ML-r²SCAN predicts that cubic O3Yb2 has a frequency of the most intense IR-active phonon of 327 cm-1.

ML-r²SCAN gives Li14Mg4N6O8P2Sr [No. 14] a frequency of the most intense IR-active phonon of 826 cm-1.

ML-r2SCAN+rVV10 and r2SCAN predicts that TlI3 [I222] has a frequency of the most intense IR-active phonon of 82 cm-1.

ML-r2SCAN+rVV10 and r2SCAN gives BaCuPS4 [No. 82] a frequency of the most intense IR-active phonon of 524 cm-1.

ML-r²SCAN gives Ga2GeO4 [No. 40] a frequency of the most intense IR-active phonon of 618 cm-1.

ML-r2SCAN+U+rVV10 and HSE06 predicts that Cl4Fe3O4Sb2 [No. 64] has a frequency of the most intense IR-active phonon of 536 cm-1.

ML-r²SCAN gives MgZnS2 [Pna21] a frequency of the most intense IR-active phonon of 318 cm-1.

ML-r2SCAN+U and HSE06 gives CrO3Rh [No. 148] a frequency of the most intense IR-active phonon of 556 cm-1.

ML-r2SCAN+U+rVV10 and HSE06 predicts that F12Sb2Sn [No. 2] has a frequency of the most intense IR-active phonon of 565 cm-1.

ML-r2SCAN+rVV10 and r2SCAN gives Er2Rb2S8TiZr [No. 11] a frequency of the most intense IR-active phonon of 198 cm-1.

ML-r2SCAN+U and HSE06 predicts that CrMnO5P [No. 62] has a frequency of the most intense IR-active phonon of 953 cm-1.

ML-r²SCAN predicts that Al6Ga2HfO20Zr3 [No. 15] has a frequency of the most intense IR-active phonon of 505 cm-1.

ML-r²SCAN gives La3GaO6 [Cmc21] a frequency of the most intense IR-active phonon of 279 cm-1.

ML-r²SCAN predicts that SrZnSi2S5 [Pmn21] has a frequency of the most intense IR-active phonon of 509 cm-1.

ML-r2SCAN and HSE06 predicts that NiO6SnZr [No. 18] has a frequency of the most intense IR-active phonon of 517 cm-1.

ML-r²SCAN predicts that AcF6Ga [No. 162] has a frequency of the most intense IR-active phonon of 417 cm-1.

ML-r2SCAN+U+rVV10 and HSE06 gives MoNi2F4 [P-1] a frequency of the most intense IR-active phonon of 396 cm-1.

ML-r²SCAN gives Fr3NO4 [No. 62] a frequency of the most intense IR-active phonon of 1122 cm-1.

ML-r2SCAN+U and HSE06 predicts that CaMnF4 [I41/a] has a frequency of the most intense IR-active phonon of 329 cm-1.

ML-r2SCAN+rVV10 and r2SCAN predicts that Cl5V [No. 161] has a frequency of the most intense IR-active phonon of 382 cm-1.

ML-r²SCAN gives Th3SnO8 [P2/c] a frequency of the most intense IR-active phonon of 290 cm-1.

ML-r2SCAN+U predicts that CaO6Pb2W [No. 205] has a frequency of the most intense IR-active phonon of 492 cm-1.

ML-r²SCAN gives Bi5F6Ga [No. 155] a frequency of the most intense IR-active phonon of 178 cm-1.

ML-PBEsol+U gives CoMnO12P4 [No. 15] a frequency of the most intense IR-active phonon of 1018 cm-1.